Estimated by a model fitted to DFT

[surrogate r2SCAN+rVV10] fcc Pd(111) covered by cubic Yb(100): work of separation per unit area = 3.63 J/m²